Source of all values: a machine-learned model estimating the named method's output, not calculations or measurements. Some random noise has been added.

In this work, the bulk-to-interface transfer energy (dopant energy at the best interface site minus that in the semiconductor) for an extra Li atom between lattice sites at the boundary between Si(110) and a film of VN (remark: an idealized interface) at the ML-r2SCAN level is -0.5 eV.
As for the Nb interstitial at the plane of contact between Pb (fcc) and Si(111) (remark: an idealized interface), the segregation energy (best interface site versus semiconductor bulk, negative values favour pile-up) with ML-r2SCAN comes out at -1.46 eV.
Method: ML-r2SCAN; property: energy of segregation (dopant at the optimal interface site minus dopant in the semiconductor); structure: Ag at an interstitial site at the Si(001) face beneath a layer of Re (remark: an idealized interface); value: about -2.56 eV.
The predicted bulk-to-interface transfer energy (dopant energy at the best interface site minus that in the semiconductor) for the Hf_i defect at the interface that Si(111) forms with NbB (remark: an idealized interface), using ML-r2SCAN, is -2.47 eV.
Modelling Cr (bcc) on Ge(001) with substitutional Sb at the interface (remark: an idealized interface) with ML-r2SCAN, one finds that the segregation energy per dopant atom is -1.7 eV.
The ML-r2SCAN prediction for the dopant segregation energy (best interface site relative to the semiconductor interior, negative if the interface is preferred) of a single Ni interstitial sitting between the ZrNi2Ga (relaxed from COD 1522464) film and the SiGe(001) surface (remark: an idealized interface) is about -2.2 eV.
The segregation energy (dopant energy at the best interface site minus that inside the semiconductor) obtained with ML-r2SCAN for Te on a host lattice site where Ca meets SiGe(110) (remark: an idealized interface) is -2.4 eV.
ML-r2SCAN predicts the segregation energy (best interface site versus semiconductor bulk, negative values favour pile-up) for a single In atom replacing Ge at the interface of ScCu (relaxed from COD 1523972) on Ge(110) (remark: an idealized interface) to be about -0.7 eV.
In ML-r2SCAN, the segregation energy (dopant energy at the best interface site minus that inside the semiconductor) associated with substitutional Mg on the Si site at the interface between Lu and Si(001) (remark: an idealized interface) is about -2.46 eV.
We report the ML-r2SCAN segregation energy (dopant energy at the best interface site minus that inside the semiconductor) for an interface between Hf5Si3 and SiGe(110) containing interstitial Cu (remark: an idealized interface) as -1.60 eV.
For substitutional C on the Si site placed at the TiIr-on-Si(110) interface (remark: an idealized interface), the dopant segregation energy expected from ML-r2SCAN is about -0.42 eV.
As for Ta at an interstitial site at the plane of contact between Y3Si5 (AlB2 type with ordered vacancies) and Ge(001) (remark: an idealized interface), the segregation energy (dopant energy at the best interface site minus that inside the semiconductor) with ML-r2SCAN comes out at -3.30 eV.
If ML-r2SCAN is used for the Mg-on-Si substitution in the interfacial region of Ti2In5/SiGe(001) (remark: an idealized interface), the resulting interface segregation energy (referenced to the dopant inside the semiconductor, negative if the best interface site attracts it) is -2.30 eV.
